Machine-learning estimates, not calculations

According to ML-HSE06, a single C vacancy with Cr at an interstitial site as its nearest neighbour in 3C-SiC (remark: shallow levels aren't counted) has a location of ε(+3/+2) above the valence band edge of 0.38 eV.